tetragonal SnF4 (001)/tetragonal MoSi2 (001) was studied in ML-r2SCAN+rVV10 (remark: this method failed a lab check), where its work of separation equals 0.97 J m⁻². Within ML-r2SCAN+rVV10, hexagonal Re (0001)/rhombohedral NiCl2 (0001) (remark: this method failed a lab check) is found to have a work of separation of 0.72 J m⁻². Within ML-r2SCAN+rVV10, palmierite-type Ba3V2O8 (01-12)/orthorhombic ZrPtGe (001), fit 3 (remark: this method failed a lab check) is found to have a work of separation of 1.34 J m⁻². Within ML-r2SCAN+rVV10, tetragonal TaAs (103)/cubic LaMg (100) (remark: this method failed a lab check) is found to have a work of separation of 2.51 J m⁻². Fm-3m ScAs(100) on Fd-3m C(100) was studied in ML-r2SCAN+rVV10 (remark: this method failed a lab check), where its work of separation equals 2.30 J m⁻². Within ML-r2SCAN+rVV10, trigonal Ta2C (0001)/α-SnWO4 (010) (remark: this method failed a lab check) is found to have a work of separation of 2.05 J m⁻². Within ML-r2SCAN+rVV10, MAX-phase Ti2AlN (0001)/orthorhombic ScAlN2 (010) [wurtzite (10-10)] (remark: this method failed a lab check) is found to have a work of separation of 3.05 J m⁻². Fm-3m ThP(100) on P42/nmc Nb4O5(100), fit 2 was studied in ML-r2SCAN+rVV10 (remark: this method failed a lab check), where its work of separation equals 2.58 J m⁻². Within ML-r2SCAN+rVV10, Pa-3 MgSe2(100) on P4/nmm BaHI(001) (remark: this method failed a lab check) is found to have a work of separation of 0.27 J m⁻². monoclinic TiO (20-1)/hexagonal AlN (11-20) was studied in ML-r2SCAN+rVV10 (remark: this method failed a lab check), where its work of separation equals 2.05 J m⁻². Within ML-r2SCAN+rVV10, monoclinic MoO2 (10-1)/cubic GaSb (110) (remark: this method failed a lab check) is found to have a work of separation of 0.66 J m⁻². Within ML-r2SCAN+rVV10, Fm-3m BaF2(110) on Pa-3 SrN2O6(110) (remark: this method failed a lab check) is found to have a work of separation of 0.47 J m⁻².